A fitted model's guesses for materials that may not exist (not first-principles results):

With ML-r2SCAN+U, we obtain for Ca2VO4 [P21/c] (at 300 K) an isotopically pure lattice thermal conductivity of 2.79 W/(m K).

Calculations on LiAlAs2O7 [C2, No. 5] (at a temperature of 300 K) with ML-r2SCAN yield an isotopically pure lattice thermal conductivity of 4.2 W/(m K).

With ML-r2SCAN, we obtain for Ac14HfCu2Ni7O31 [P1, No. 1] (temperature: 300) a mean lattice thermal conductivity with one isotope of each element at 300 K by the Boltzmann equation in r2SCAN of 1.64 W/(m K).

Calculations on AcCoTeO6 [P21/c, No. 14] (temperature: 300) with ML-r2SCAN yield a mean lattice thermal conductivity with one isotope of each element at 300 K by the Boltzmann equation in r2SCAN of 6.1 W/(m K).

With ML-r2SCAN, we obtain for Sr14Sn3P12 [R3, No. 146] a mean lattice thermal conductivity with one isotope of each element at 300 K by the Boltzmann equation in r2SCAN of 1.20 W/(m K).

With ML-r2SCAN, we obtain for Li2P3 [C2/m, No. 12] (temperature: 300) a mean lattice thermal conductivity with one isotope of each element at 300 K by the Boltzmann equation in r2SCAN of 2.12 W/(m K).

Calculations on ZnAlAsTe [R3m, No. 160] (at a temperature of 300 K) with ML-r2SCAN yield an isotopically pure lattice thermal conductivity of 23.3 W/(m K).

With ML-r2SCAN, we obtain for AgZnGaTe3 [C2221, No. 20] (temperature: 300) a mean lattice thermal conductivity with one isotope of each element at 300 K by the Boltzmann equation in r2SCAN of 2.74 W/(m K).

Calculations on Sr2TiHgMoO8 [C2/m, No. 12] (at a temperature of 300 K) with ML-r2SCAN yield an isotopically pure lattice thermal conductivity of 1.77 W/(m K).

Calculations on MgAgSb [P4/nmm] (at 300 K) with ML-r2SCAN+rVV10 yield an isotopically pure lattice thermal conductivity of 0.88 W/(m K).

With ML-r2SCAN, we obtain for NaLiY2S4 [Imma] (temperature: 300) a mean lattice thermal conductivity with one isotope of each element at 300 K by the Boltzmann equation in r2SCAN of 2.84 W/(m K).

With ML-r2SCAN, we obtain for Na3Co2CuGe2Se8 [P-6, No. 174] (temperature: 300) a mean lattice thermal conductivity with one isotope of each element at 300 K by the Boltzmann equation in r2SCAN of 0.86 W/(m K).

Calculations on Li2VF4 [Imma, No. 74] (at a temperature of 300 K) with ML-r2SCAN+U yield an isotopically pure lattice thermal conductivity of 6.7 W/(m K).

Calculations on Sr2Mg3ZnP4 [C2/m, No. 12] (at a temperature of 300 K) with ML-r2SCAN+rVV10 yield an isotopically pure lattice thermal conductivity of 2.72 W/(m K).

Calculations on Cs3CrBr6 [P-31c] (at 300 K) with ML-r2SCAN+U yield an isotopically pure lattice thermal conductivity of 0.34 W/(m K).

Calculations on V2W3O14 [Cm] (temperature: 300) with ML-r2SCAN yield a mean lattice thermal conductivity with one isotope of each element at 300 K by the Boltzmann equation in r2SCAN of 3.08 W/(m K).

With ML-r2SCAN, we obtain for CsGaZnTe3 [Cmcm] a mean lattice thermal conductivity with one isotope of each element at 300 K by the Boltzmann equation in r2SCAN of 0.66 W/(m K).

Calculations on BaSrYBiO6 [F-43m, No. 216] (at a temperature of 300 K) with ML-r2SCAN yield an isotopically pure lattice thermal conductivity of 1.64 W/(m K).

With ML-r2SCAN, we obtain for GaYO2(O2) [Cm, No. 8] (temperature: 300) a mean lattice thermal conductivity with one isotope of each element at 300 K by the Boltzmann equation in r2SCAN of 9.6 W/(m K).

With ML-r2SCAN+rVV10, we obtain for AgCuZnGeTe4 [I-4, No. 82] (temperature: 300) a mean lattice thermal conductivity with one isotope of each element at 300 K by the Boltzmann equation in r2SCAN of 3.4 W/(m K).

With ML-r2SCAN, we obtain for Rb3TaTe2S2 [Fmm2] (temperature: 300) a mean lattice thermal conductivity with one isotope of each element at 300 K by the Boltzmann equation in r2SCAN of 0.33 W/(m K).

With ML-r2SCAN+rVV10, we obtain for Sn2Se3S [R-3] (temperature: 300) a mean lattice thermal conductivity with one isotope of each element at 300 K by the Boltzmann equation in r2SCAN of 5.1 W/(m K).

With ML-r2SCAN+rVV10, we obtain for CsSnTe2 [P21/c, No. 14] (temperature: 300) a mean lattice thermal conductivity with one isotope of each element at 300 K by the Boltzmann equation in r2SCAN of 0.33 W/(m K).

With ML-r2SCAN, we obtain for Cs6Ni5O9(O2) [P-1, No. 2] (at a temperature of 300 K) an isotopically pure lattice thermal conductivity of 0.83 W/(m K).